Compound	Space group	Case	Theory	Remark	Result
rhombohedral Zr₂Zn₂AlF₁₅	R3c	-	ML-PBE0	-	static k value 6.8
Ca7NbGe4O17F	Pc	O vacancy	ML-DD-RSH-CAM	further charges may be stable	(1+/0) defect level above the top of the valence band 4.88 eV
Zn6GeO8	Fm-3m	Ge on Zn's site, in the growth that favours it most	ML-r²SCAN with HSE06 band edges	further charges may be stable	defect formation enthalpy with the Fermi energy at midgap -1.27 eV
monoclinic CuN₄H₁₂I₄	C2/m	-	ML-r2SCAN meta-GGA	-	orientation-averaged linear expansion coefficient α(300 K) 24.1 ppm/°C
HfLa/ZrO₂ gate stack	-	-	ML-r2SCAN meta-GGA	a learned potential made the glass	rigid work of separation 3.64 J m-2
(010)-oriented orthorhombic CoKB₃O₆ surface	C222₁	-	ML-r2SCAN meta-GGA	-	surface energy 0.37 J m-2
As₇Ge₃₂Te₆₁ glass	-	-	an ML model of a learned potential	-	dens. 5.29 g/cm³
Zn5Cr3Fe11SnO28	P21/c	-	ML-r2SCAN meta-GGA	-	K_0 187 GPa
orthorhombic PdMo₂Ta₃	Cmmm	-	ML-r2SCAN meta-GGA	-	plasma energy ħω_p 4.16 eV
monoclinic K₃ScSiAg₂S₆	P2₁	-	ML-r²SCAN and r²SCAN+rVV10	-	high-frequency dielectric constant 4.39
P42/mnm MgH2(100) on Pnma Sr2Sn(001)	-	-	ML-r²SCAN+rVV10	this method failed a lab check	work of separation (WoS) 0.81 J m-2
AgCuZnGeS4	P21/m	-	ML-r2SCAN meta-GGA	-	shear modulus G 24.4 GPa